Compound, Symmetry, Case, Method, Remark, Result
tetragonal NaLaNb4O12, I4/mmm, -, ML-r2SCAN meta-GGA, -, me* 0.49 mₑ
Zr0.47Ge0.28Nb0.13Ta0.12O2.125 glass, -, -, ML-r2SCAN meta-GGA, a learned potential made the glass, low-frequency dielectric constant 16.8
(201)-oriented orthorhombic Ta11Si8 surface, Pnma, -, an ML model of the study of adsorption in HSE06+D4 (starting from r²SCAN+rVV10's structures), -, HSE06-D4 Ead of H -1.13 eV
SiO2(101) (P4_12_12)/GdNbO4(110) interface, -, -, ML-r²SCAN+rVV10 with HSE06 band edges, 4f levels left out, Ev(film) - Ev(substrate) -1.12 eV
tetragonal Cs2In7Sb, P4mm, -, ML-r²SCAN+rVV10, -, plasma frequency 3.41 eV
cubic Fe3Ag, Pm-3n, "vacancy-mediated iron self-diffusion, path: the easiest", ML-r²SCAN on a learned potential's paths, -, diffusion barrier 0.61 eV
Cs2GeF6, Fm-3m, (111) surface, ML-r2SCAN meta-GGA, -, VBM depth below vacuum 8.24 eV
YC2 on c-BN(110), -, -, ML-r²SCAN with HSE06 band edges, this method failed a lab check, n-type barrier height 2.17 eV